Within ML-HSE06, a-As9Te18Se73 (at.%) (remark: a learned potential made the glass) is found to have a predicted band gap Eg excluding band-tail states of 1.8 eV.
P-3m1 BaMg2As2(0001) on Fm-3m ZrO2(111) was studied in ML-r2SCAN+rVV10 with HSE06 band edges, where its valence band offset of BaMg2As2 with respect to ZrO2 equals 3.6 eV.